# ML estimates for real and hypothetical materials

With ML-r2SCAN meta-GGA, we obtain for Y10Sc3Ga21Ge6Pd4 (No. 229) a bulk modulus B0 of 89 GPa.